Approximate values: calculated results with some random noise added.

The approximate HSE06 prediction for the (0/-1) CTL above the VBM of a V_{O}-V_{O} pair in theta-Al₂O₃ is 5.60 eV.
For interstitial vanadium diffusion in wurtzite ZnO (No. 186, q=+3, unpaired electrons: 2) (remark: In r2SCAN a form with the displaced host atom further from the guest, or the host further rearranged, lies up to 0.3 eV below the lowest compact form), the approximate r²SCAN three-dimensional migration energy is 1.06 eV.
Within approximate r²SCAN, the segregation energy E_seg from the Si₀.₅Ge₀.₅ interior for Cl as an interstitial at the interface of Si0.5Ge0.5 on Ge(001) (1.55×10¹⁴ per cm²) (remark: the alloy is an ordered stand-in) comes to -0.02 eV.
We consider an Al_{Si}-O_{N} pair in β-Si₃N₄ (remark: the host may rearrange around Al_Si–O_N(-2); the host may rearrange around O_N(-1)), for which the approximate PBE0 association energy ((Al_{Si}–O_{N})⁻² from Al_{Si}⁻¹ + O_{N}⁻¹, isolated defects minus complex) is -0.52 eV.
Using approximate r2SCAN+rVV10, we find that the interfacial work of separation for a Cs (100) (Im-3m)/Pb₂O₃ (10-1) (P2₁/c) stack (remark: this method failed a lab check: work of separation) is 1.5 J m-2.
Property: metastable (0/-1) CTL above the VBM; system: a B_{Si}-O_{N} pair in sinoite (Si₂N₂O); approximate r²SCAN value: 5.41 eV.
With exchange and correlation described by approximate r2SCAN+rVV10, the ideal work of separation (unrelaxed) for single-layer MoSe₂ in contact with Nb (100) (remark: the sheet didn't stay whole) is 4.2 J m-2.
Within approximate HSE06, the association energy ((Ga_{Sn}–N_{O})⁻² from Ga_{Sn}⁻¹ + N_{O}⁻¹, isolated defects minus complex) for a Ga_{Sn}-N_{O} pair in alpha-SnO comes to about 0.02 eV.
Here the conduction-band offset (Al₀.₂₅Ga₀.₇₅N minus GaN) for the Al₀.₂₅Ga₀.₇₅N/GaN(0001) interface is given by approximate r²SCAN as about 0.2 eV.
For the F–vacancy pair moving on the O sublattice in bixbyite In₂O₃ (No. 206, q=+1) (remark: r2SCAN's barrier changed by -0.48 eV from the smaller supercell to the larger, so it may not be converged in the cell's size; The final single points moved r2SCAN's barrier by +0.17 eV, so it depends on the k-points, or on which electronic state a run finds; At the lowest form or the saddle a carrier is only weakly bound, and spreads over much of the supercell), approximate r²SCAN gives the three-dimensional migration energy as 1.55 eV.
As for a Si_{C}-Nᵢ pair in 4H-SiC (remark: Si_C–N_i can rearrange into a lower defect), the (+1/-1) CTL above the VBM with approximate r²SCAN comes out at 2.04 eV.
According to approximate HSE06, the metastable (-1/-2) CTL below the CBM for a N_{S}-N_{S} pair in molybdenite (MoS₂) (No. 194) (remark: N_S–N_S(-2) has its parts in two layers) equals about 0.69 eV.
The short answer is that the approximate r²SCAN segregation energy E_seg from the Al₀.₅Ga₀.₅As interior for zinc sitting on aluminum or gallium sites where the Al₀.₅Ga₀.₅As layer meets the underlying GaAs(001) (1.56×10¹⁴ per cm²) is -0.2 eV.
In this work, the E(d = 4.24 Å) − E(nearest pair) for q = -2 (lowest found) for a N_{O}-Na_{Sn} pair in α-SnO (No. 129) at the approximate r²SCAN level is -0.74 eV.
For the energy change on segregation from the bulk for the As_Si defect coordinated to 1 Ge and 3 Si at site 1 in plane 5 of Si₀.₅Ge₀.₅/a-Ti₀.₅₀(Si,Ge)0.50 junction sample 4, the approximate r2SCAN (VASP, relaxed) value is about -0.5 eV.
Based on approximate HSE06 + SOC, the energy change on segregation from the bulk for S for Si in plane 1 (site 1, with 2 Ti, 2 Ge and 1 Si as neighbours) at a contact of amorphous Ti0.50(Si,Ge)0.50 on Si0.5Ge0.5, sample 10 is estimated at -3.0 eV.
According to approximate r²SCAN, the E_bind of the vacancy-impurity complex (attractive if > 0) for Cr migration by the vacancy mechanism in Cu (Fm-3m, fcc, on Cu's site, paired with a vacancy of Cu) equals about 0.02 eV.
